Estimates for ideal, clean interfaces

crystal	method	work of separation W_sep [J m⁻²]
Pm-3m TmTl(111) on P63/mmc Tc(0001)	ML-predicted r2SCAN+rVV10	3.04